A fitted model's guesses for known or invented materials

| Formula | Functional | Remark | n-type Schottky barrier [eV] |
|---|---|---|---|
| 1L ZrSe2/AuIn2(111) interface | ML-r²SCAN+rVV10 with HSE06 band edges | this method failed a lab check | 0.24 |
| monolayer PdSe2 on Ni(111) | ML-r²SCAN+rVV10 with HSE06 band edges | this method failed a lab check | 1.03 |